Estimates, from a fitted model

ML-estimated static dielectric constant
Cs2NdFeH2O5 is 13
Sc₀.₅₃Al₀.₄₇N is 22
SnTe₀.₂S₁.₈ is 15
CsBa₂TaRu₂O₉ is 29
Ba₀.₃Sr₀.₇CO₃ is 8
NaSrVO4 is 10
Dy₃Y₄B₃O₁₅ is 13
Cd₂FeGe₂O₇ is 10
Zn₃(TmSe₃)₂ (space group Pnnm) is 13
BiK₂O₈PS is 13
TlCd₈NO₇.₉₂S₀.₀₈ is 17
Cd₄Sb₂O is 31
Eu₀.₃Sr₀.₇Zn₂P₂ is 18
Sr2VFeO6 (space group I4/m) is 32
DyInO3 is 12
MgGeTa2O8 is 19
Pr₂MnPdO₆ is 19
LaTmV2O8 is 12
Ba₃Te₆H₁₆S₁₄Cl₆ (space group P1̄) is 10
Li₃Zr₃AsS₉ is 23
TaTiScO₆ is 40
Na₇Y₂Tl₄ClO₁₅ is 13
Cu₂Ru₃O₈ is 17
Al₂As₃H₃O₉ is 6.6
CrS₈AlP₂ is 6.9
Nd₂MnNiO₆ is 18
Ce₂O₂GeH₂ is 16
Ti0.25Zr0.25Hf0.25Sn0.235Ge0.015O2 is 27
Sr₃Ga₂Ge₄O₁₄ (strontium gallium germanate) is 10
LaTa₃Ni₃O₁₂ is 26
ScTiNbO₆ is 38
MgCuTe2O6 is 11